ML-r²SCAN with HSE06 band edges gives the Vac_{Na} defect in Na3AuH4 (space group R-3c) (in the growth regime where the defect forms most readily) (remark: further charges may be stable) a defect formation energy with EF halfway between the VBM and CBM of 1.11 eV.